Estimates from a network trained on simulations for possibly hypothetical materials

non-crystalline Fe0.76W0.09B0.15 by ML-r2SCAN meta-GGA (remark: a learned potential made the glass; the modulus is about 15% above a fully relaxed glass's) -> Young's modulus 169 GPa
Pd0.24B0.65H0.11 glass (2.206 g/cm3) by ML-r²SCAN+rVV10 (remark: a learned potential made the glass) -> Young's modulus 181 GPa
non-crystalline Ni0.61Nb0.19Si0.2 by ML-r2SCAN meta-GGA (remark: a learned potential made the glass; the modulus is about 15% above a fully relaxed glass's) -> Young's modulus 151 GPa
amorphous Fe72Ti28 oxynitride with 49% N by ML-r²SCAN+rVV10 (remark: a learned potential made the glass) -> Young's modulus 128 GPa
SiBaPbBOxNy glass (Si:Ba:Pb:B = 80:9:8:3, O:N = 78:22) by ML-r²SCAN+rVV10 (remark: a learned potential made the glass) -> Young's modulus 76 GPa
amorphous Al40Sc37Hf23 oxide by ML-r²SCAN+rVV10 (remark: a learned potential made the glass) -> Young's modulus 144 GPa
Fe0.5W0.07B0.43 glass by ML-r2SCAN meta-GGA (remark: a learned potential made the glass; the modulus is about 15% above a fully relaxed glass's) -> Young's modulus 234 GPa
amorphous Fe67B17Sn16 by ML-r2SCAN meta-GGA (remark: a learned potential made the glass; the modulus is about 15% above a fully relaxed glass's) -> Young's modulus 119 GPa
amorphous Zn39In34Ga17Sn10 oxide by ML-r²SCAN+rVV10 (remark: a learned potential made the glass) -> Young's modulus 106 GPa
amorphous Ga57Zn43 oxide by ML-r²SCAN+rVV10 (remark: a learned potential made the glass) -> Young's modulus 99 GPa
amorphous Sn45In41Si14 oxide by ML-r²SCAN+rVV10 (remark: a learned potential made the glass) -> Young's modulus 109 GPa
Nb0.4Zr0.22Y0.2Sc0.18O2.01 glass by ML-r²SCAN+rVV10 (remark: a learned potential made the glass) -> Young's modulus 110 GPa
amorphous Zr91B9 oxynitride with 17% N by ML-r²SCAN+rVV10 (remark: a learned potential made the glass) -> Young's modulus 140 GPa
amorphous Zr46Nb29P19Si6 by ML-r2SCAN meta-GGA (remark: a learned potential made the glass; the modulus is about 15% above a fully relaxed glass's) -> Young's modulus 132 GPa
non-crystalline Co0.8Ti0.08B0.12 by ML-r2SCAN meta-GGA (remark: a learned potential made the glass; the modulus is about 15% above a fully relaxed glass's) -> Young's modulus 163 GPa
Y0.55Ga0.45O1.5 glass by ML-r²SCAN+rVV10 (remark: a learned potential made the glass) -> Young's modulus 109 GPa